Rough figures, taken from calculations and perturbed at random.

For a ZrSeS/HfS3 van der Waals heterostructure, the CBM of ZrSeS relative to HfS3 expected from approximate r²SCAN+rVV10 with HSE06 band edges is -0.22 eV.
For a TeO2/WSe2 van der Waals heterostructure, the CBM of TeO2 relative to WSe2 expected from approximate r²SCAN+rVV10 with HSE06 band edges is 0.56 eV.
Using approximate r²SCAN+rVV10 with HSE06 band edges, we find that the CBM of InSe relative to HgI2 for an InSe/HgI2 van der Waals heterostructure is about -0.16 eV.
The predicted CBM of ZrSeS relative to PtTeSe for a ZrSeS/PtTeSe van der Waals heterostructure, using approximate r²SCAN+rVV10 with HSE06 band edges, is -0.46 eV.
Approximate r²SCAN+rVV10 with HSE06 band edges CBM of MgAl2Se4 relative to GeS for a MgAl2Se4/GeS van der Waals heterostructure: 0.11 eV.
If you need the CBM of In2Se3-tet relative to PtSSe for an In2Se3-tet/PtSSe van der Waals heterostructure, approximate r²SCAN+rVV10 with HSE06 band edges gives about -0.33 eV.
Evaluating the CBM of PtTe2 relative to MoSe2 for PtTe2 on MoSe2 with approximate r²SCAN+rVV10 with HSE06 band edges gives about 0.14 eV.
The value we adopt for the approximate r²SCAN+rVV10 with HSE06 band edges CBM of LaOBr relative to GeS of LaOBr on GeS is about 1.1 eV.
Approximate r²SCAN+rVV10 with HSE06 band edges puts the CBM of antimonene relative to HgI2 for antimonene on HgI2 at about 0.30 eV.
Q: What is the approximate r²SCAN+rVV10 with HSE06 band edges CBM of In2Se3-oct relative to Sb2Te2Se for an In2Se3-oct/Sb2Te2Se van der Waals heterostructure (remark: unreliable, as it has next to no gap)? A: -0.29 eV.
Question: For a WSSe/PtTeS van der Waals heterostructure (remark: unreliable, as it has next to no gap), what is the CBM of WSSe relative to PtTeS in approximate r²SCAN+rVV10 with HSE06 band edges? Answer: 1.74 eV.
The entry for MoSTe on MoSe2 records the approximate r²SCAN+rVV10 with HSE06 band edges CBM of MoSTe relative to MoSe2 as 0.9 eV.
